A fitted model's guesses for known or invented materials (not calculations):

With ML-HSE06, we obtain for Ca on Ga's site in Ga4SiSb2Te in I-42m (remark: further charges may be stable) an E(0/-) - E_VBM of 0.14 eV.
Calculations on the (011̄2) surface of Ti₂HfN₃ in P3̄m1 with ML-r²SCAN yield an E_vac − E_F of 2.45 eV.
Calculations on BaAu₂O₄(110) (I4₁/a) grown on Ti₂AlC(0001) (P6₃/mmc) with ML-r²SCAN+rVV10 (remark: this method failed a lab check) yield an ideal work of separation (W_sep) of 6.09 J m⁻².
With ML-PBE0, we obtain for Sn₄YLa₃O₁₄ in P4/nnc an estimated band gap of 5.21 eV.
Calculations on Pd at infinite dilution in elemental ruthenium in Fm3̄m with ML-r²SCAN yield a solution energy E_sol (elemental solute reference) of 0.64 eV.
Calculations on the Zr_Y defect in GaY₃S₆ in Cmc2₁ with ML-HSE06 (remark: further charges may be stable) yield an E(0/-) - E_VBM of 2.68 eV.
With ML-r²SCAN+rVV10 with HSE06 band edges, we obtain for P-3m1 SrMg2Bi2(0001) on Fm-3m HfO2(110) a valence-band edge of SrMg₂Bi₂ above that of HfO₂ of 4.50 eV.
Calculations on a dilute As solute in Pd in P63/mmc with ML-r²SCAN yield a solution energy E_sol (elemental solute reference) of -1.04 eV.